Approximate values: calculated results with some random noise added.

The approximate r²SCAN+rVV10 with HSE06 band edges data give the conduction offset (film less substrate) for the cubic AlP(100)/tetragonal PtS(101) interface as -0.85 eV.
The short answer is that the approximate r²SCAN (Ansatz, on a learned potential's structure, mesh ang: 32) segregation energy per defect for the Mo Σ9(114) grain boundary with a vacancy at the tight site is about -3.23 eV.
The predicted conduction offset (film less substrate) for the cubic PbTiO$_{3}$(100)/GaSe(0001) [P6$_{3}$/mmc] interface, using approximate r²SCAN+rVV10 with HSE06 band edges, is about -0.40 eV.
For the Al$_\text{Zr}$–C$_\text{O}$ complex in monoclinic zirconium oxide, the approximate r²SCAN lowest energy found relative to the nearest pair (charge -3, 4.52 Å apart) is -0.18 eV.
In the case of a-Ti$_{0.50}$(Si,Ge)0.50/Si$_{0.5}$Ge$_{0.5}$ interface model 22 with As_Ge in plane 4 (site 3, first shell of 2 Ge and 2 Si), the shift of the electron barrier from approximate HSE06 + SOC is -0.63 eV.
Approximate r²SCAN puts the segregation energy (from the interior of In0.25Ga0.75N) for the In$_{0.25}$Ga$_{0.75}$N/GaN(0001) heterojunction with an interfacial P_N defect (0.71×10¹⁴ atoms/cm²) at about -0.1 eV.
Within approximate PBE0, the transition level above valence band (-3/-6) for C on Al's site next to Zn on Al's site in alpha-Al2O3 (R-3c) (remark: C_Al–Zn_Al(-3) has rearranged away from the named sites; the host may rearrange around C_Al–Zn_Al(-3); C_Al–Zn_Al(-6) has rearranged away from the named sites; the host may rearrange around C_Al–Zn_Al(-6); C_Al–Zn_Al(-6) may not be converged) comes to about 7.1 eV.
Entry for Zn migration by the vacancy mechanism in Ti (P63/mmc, hcp, on Ti's site, paired with a vacancy of Ti): approximate r²SCAN activation energy of diffusion = 2.98 eV.
Approximate HSE binding energy (positive if they attract) (between neutral defects) for the Sn$_\text{Ga}$–F$_\text{i}$ complex in GaN (gallium(III) nitride) (remark: F_i can rearrange into a lower defect): about 3.13 eV.
